Predictions of a model fitted to DFT for real and hypothetical materials

We ran ML-r2SCAN+U on the (001) facet of Bi6Cu5O12 (bismuth copper oxide) (No. 2) and found that its E_surf is 0.28 J/m².

When TmNbO4 (P2/c) is calculated with ML-hybrid DFT (HSE06), the electronic contribution to the dielectric constant is 4.37.

We ran ML-HSE06 + spin-orbit coupling on the Al0.125Ga0.875As0.875Sb0.125/ZnTe0.75S0.25 interface (substrate: GaAs0.4375Sb0.5625(001)) (remark: this method failed a lab check) and found that its band offset CBM(ZnS0.25Te0.75) − CBM(Al0.125Ga0.875As0.875Sb0.125) is 0.66 eV.

We ran ML-r2SCAN with HSE06 band edges on ZrOs deposited on Ge (111) (remark: this method failed a lab check) and found that its n-SBH is 0.41 eV.

We ran ML-DFT (r2SCAN) on Tl2Li2ZrTe4 (thallium lithium zirconium telluride) (No. 12) and found that its electron effective mass m* is 0.48 m_e.

When the (211) facet of ZrMo3C4 (zirconium molybdenum carbide) (No. 221) is calculated with ML-DFT (r2SCAN), the meta-GGA (r2SCAN) adsorption energy for *H is -0.58 eV.

When amorphous Si-Al-O-N (cation ratio Si:Al = 54:46, N/(N+O) = 0.59) is calculated with ML-r2SCAN+rVV10 (remark: a learned potential made the glass), the volumetric mass density is 2.99 g/cm³.

We ran ML-r2SCAN+rVV10 on Ta6TiTe6Rh2 (No. 12) and found that its plasma energy is 1.63 eV.

When the (103) facet of La2BiNF (No. 119) is calculated with ML-DFT (r2SCAN), the E_surf is 0.63 J/m².

When Na8NbAl7O17 (sodium niobium aluminum oxide) (No. 166) is calculated with ML-hybrid DFT (HSE06), the predicted bandgap energy is 5.03 eV.

We ran ML-DFT (r2SCAN) on TiGe2O4 (No. 2) (at 300 kelvin) and found that its κL (isotopically pure) is 4.1 W/(m K).

We ran ML-hybrid DFT (HSE06) on KSeO3F (No. 164) and found that its predicted bandgap energy is 5.66 eV.

We ran ML-r2SCAN+rVV10 on amorphous Sn-Si-O-N (cation ratio Sn:Si = 77:23, N/(N+O) = 0.15) (remark: a learned potential made the glass) and found that its Young's modulus E is 103 GPa.

We ran ML-r2SCAN+rVV10 on the interface between Pb (001) and Li2SiO3 (100) (lithium metasilicate structure) (remark: this method failed a lab check) and found that its separation work is 0.27 J/m².

We ran ML-DFT (r2SCAN) on Sr3AlGe2 (strontium aluminum germanide) (No. 62) and found that its formation energy is -0.58 eV/atom.

We ran ML-r2SCAN+rVV10 on single-layer BiOBr/Ca2N and found that its unrelaxed work of adhesion is 1.56 J/m².